| formula | space group | method | formation energy [eV/atom] |
|---|---|---|---|
| HgNi3O4 | P-3m1 | ML-r²SCAN | -0.94 |
| As3TiIr4 | Pmmm | ML-r²SCAN | -0.32 |
| Y6N5 | C2/m | ML-LDA | -1.88 |
| Ta9Ti4O10 | P4/mmm | ML-r²SCAN | -2.08 |
| ZrFe2Cu | I4/mmm | ML-r²SCAN | 0.04 |
| Ir3O7S | Pm | ML-r²SCAN+U | -0.90 |
| K3MgMn2InP4 | Ibam | ML-r²SCAN+rVV10 | -0.67 |
| Sr8IrAu2 | Cm | ML-r²SCAN | -0.35 |